Surrogate-model predictions

- Cmc2₁ Sr₂Nb₂O₇(010) deposited on P2₁/c Ba₃As₁₄(010): ML-estimated r²SCAN+rVV10 ideal work of separation (W_sep) 0.37 J/m2
- Fm3̄m Pd(111) deposited on Pbcn Rh₂O₃(001): ML-estimated r²SCAN+rVV10 (remark: this method failed a lab check: work of separation) ideal work of separation (W_sep) 2.4 J/m2
- P4/mcc TaTe₄(110) deposited on P4₂/mnm SnO₂(110): ML-estimated r²SCAN+rVV10 (remark: this method failed a lab check: work of separation) ideal work of separation (W_sep) 0.43 J/m2
- Fd3̄m Lu₂Sn₂O₇(110) deposited on F4̄3m BeTe(110): ML-estimated r²SCAN+rVV10 ideal work of separation (W_sep) 0.73 J/m2
- Pna21 CdP2(100) on Fm-3m LiCl(100): ML-estimated r²SCAN+rVV10 ideal work of separation (W_sep) 0.32 J/m2
- Pnma ZrGe(010) deposited on C2/c Cu₆Sn₅(001): ML-estimated r²SCAN+rVV10 ideal work of separation (W_sep) 2.31 J/m2
- F4̄3m CuBr(110) deposited on Pm3̄m KMgF₃(110): ML-estimated r²SCAN+rVV10 ideal work of separation (W_sep) 0.38 J/m2
- Pmmn Ag₃Sn(001) deposited on P3̄m1 Ti₂O(101̄0): ML-estimated r²SCAN+rVV10 ideal work of separation (W_sep) 3.47 J/m2
- P6₃/mmc Al₅C₃N(0001) deposited on Pnma GeS(100): ML-estimated r²SCAN+rVV10 ideal work of separation (W_sep) 0.47 J/m2
- C2/m Gd3BiO3(100) on Fm-3m CaS(100): ML-estimated r²SCAN+rVV10 ideal work of separation (W_sep) 1.04 J/m2
- Fm3̄m AgCl(100) deposited on Pmc2₁ AlInN₂(100) [wurtzite (11-20)]: ML-estimated r²SCAN+rVV10 ideal work of separation (W_sep) 1.62 J/m2
- Pm-3m ZrRh3(100) on Fm-3m Cu(110): ML-estimated r²SCAN+rVV10 ideal work of separation (W_sep) 3.58 J/m2
- P42/mnm SnO2(100) on Fm-3m CaO(100): ML-estimated r²SCAN+rVV10 ideal work of separation (W_sep) 0.63 J/m2
- Ca(001)/Al-terminated Ti₃AlC₂(0001) interface: ML-estimated r²SCAN+rVV10 (remark: this method has passed no lab check, and failed one on pairs that react) separation work 1.68 J/m2
- P63/mmc Hf(10-11) on Pmmn Cu3Sn(100): ML-estimated r²SCAN+rVV10 ideal work of separation (W_sep) 3.32 J/m2
- P4/mmm MnPt(001) deposited on Fm3̄m Rh(100): ML-estimated r²SCAN+rVV10 ideal work of separation (W_sep) 5.03 J/m2
- Fm3̄m ThO₂(111) deposited on R3̄m Bi₂Te₃(0001): ML-estimated r²SCAN+rVV10 ideal work of separation (W_sep) 0.34 J/m2
- Cmcm YSi(111) on I41/amd HfSiO4(101): ML-estimated r²SCAN+rVV10 (remark: this method failed a lab check: work of separation) ideal work of separation (W_sep) 2.05 J/m2
- Cmc2₁ BaZnF₄(110) deposited on Pnma LaGaO₃(100): ML-estimated r²SCAN+rVV10 ideal work of separation (W_sep) 1.46 J/m2
- Fd3̄m TiW(111) [bcc (111)] deposited on P4/mmm NbIr(100): ML-estimated r²SCAN+rVV10 ideal work of separation (W_sep) 5.88 J/m2
- P6₃/mcm Sc₅Ge₃(101̄1) deposited on Fm3̄m PtIn₂(111): ML-estimated r²SCAN+rVV10 ideal work of separation (W_sep) 1.95 J/m2
- Pm3̄m NbIr₃(111) deposited on R3̄c Al₂O₃(0001): ML-estimated r²SCAN+rVV10 (remark: this method failed a lab check: work of separation) ideal work of separation (W_sep) 2.09 J/m2
- Fm-3m YH2(110) on Pm-3m AuZn(100): ML-estimated r²SCAN+rVV10 ideal work of separation (W_sep) 2.14 J/m2
- Fddd Ag₂SeO₄(001) deposited on I4₁/amd LuVO₄(110): ML-estimated r²SCAN+rVV10 ideal work of separation (W_sep) 0.93 J/m2